Predictions of a model fitted to DFT for possibly hypothetical materials:

With ML-r²SCAN, we obtain for orthorhombic V2Fe3Pt4W2Au5 (space group Pbam) a predicted E_gap of 0.00 eV.